Machine-learning estimates, not calculations

## Pbcn Mo2C(010) on Im-3m Ta(111)
estimated r2SCAN+rVV10 results
work of separation (WoS): 5.5 J m-2

## Amm2 KNbO3(100) on Cmcm AgCuS(010)
estimated r2SCAN+rVV10 results
work of separation (WoS): 0.3 J m-2

## I4/mcm Ir3Si(001) on P63/mmc Ta2AlC(0001)
estimated r2SCAN+rVV10 results
work of separation (WoS): 7 J m-2

## bcc V(111) grown on orthorhombic HfSi2(021)
estimated r2SCAN+rVV10 results
work of separation (WoS): 4.8 J m-2